Compound & Symmetry & Theory & Estimated band gap with spin-orbit coupling [eV] \\
\hline
Rb5PSe4Cl2 & Pm & ML-HSE06 & 2.71 \\